Estimated by a model fitted to DFT

| Formula | Functional | Remark | Work of separation [J/m²] |
|---|---|---|---|
| P4132 Nb3Al2C(100) on Fm-3m Al(100) | surrogate r2SCAN+rVV10 | - | 3.29 |
| cubic HoTl(111)/hexagonal K3Sb(0001) interface | surrogate r2SCAN+rVV10 | this method failed a lab check: work of separation | 0.77 |
| tetragonal YSi2(103)/monoclinic Ni3Sn4(100) interface | surrogate r2SCAN+rVV10 | - | 2.41 |
| hexagonal Ti2AlC(0001)/trigonal MgO2H2(0001) interface | surrogate r2SCAN+rVV10 | this method failed a lab check: work of separation | 0.94 |
| TiAl(101) coating on Cu2O(111) | surrogate r2SCAN+rVV10 | this method failed a lab check: a work of adhesion's change between two substrates | 3.06 |
| Fm-3m ThGe(100) on Fm-3m SrTe(100) | surrogate r2SCAN+rVV10 | this method failed a lab check: work of separation | 0.56 |
| hexagonal C(0001)/orthorhombic BaGeO3(001) interface | surrogate r2SCAN+rVV10 | this method failed a lab check: work of separation | 0.36 |
| α2-Ti3Al(10-10)/rock-salt LiF(100) interface | surrogate r2SCAN+rVV10 | this method failed a lab check: work of separation | 0.91 |
| L21 Co2FeAl(110)/tetragonal CuAu(110) interface | surrogate r2SCAN+rVV10 | - | 3.36 |
| cubic NaCl(100)/cubic ZnFe2O4(100) interface | surrogate r2SCAN+rVV10 | - | 0.57 |
| cubic LaNi2(100)/orthorhombic HfSi(110) interface | surrogate r2SCAN+rVV10 | - | 3.04 |
| fcc Rh(100)/palmierite-type Ba3P2O8(01-15) interface | surrogate r2SCAN+rVV10 | this method failed a lab check: work of separation | 1.2 |
| hexagonal Mg(10-11)/cubic LiZn(111) interface | surrogate r2SCAN+rVV10 | - | 1.18 |
| tetragonal Ti5Te4(110)/monoclinic HfSe3(001) interface | surrogate r2SCAN+rVV10 | this method failed a lab check: work of separation | 0.7 |
| V(110) coating on ε-TaN-structured TaN(10−11) | surrogate r2SCAN+rVV10 | this method has passed no lab check, and failed one on pairs that react | 4.63 |
| perovskite Ti3AlC(100)/tetragonal NbP(101) interface | surrogate r2SCAN+rVV10 | - | 3.43 |